Machine-learning estimates, not calculations

crystal, symmetry, system, method, remark, result
4H-CSi, "P63mc, No. 186", substitutional germanium impurity at the carbon site complexed with a substitutional zinc impurity at the silicon site, estimated HSE06, shallow levels aren't counted, donor ionization energy (+1/0) 2.75 eV
HfO2, "Pca21, No. 29", hafnium divacancy, ML-estimated HSE06, shallow levels aren't counted, transition level (−2/−4) below Ec 3.95 eV